Machine-learning estimates for real and hypothetical materials (not simulated directly)

Zr$_2$IrAu (Amm2, No. 38); ML-DFT-r2SCAN; plasma frequency 3.55 eV
(11$\bar{2}$0)-oriented K$_3$LaSb surface (P$\bar{6}$m2, No. 187); ML-DFT-r2SCAN; adsorption energy of CO by r2SCAN -1.29 eV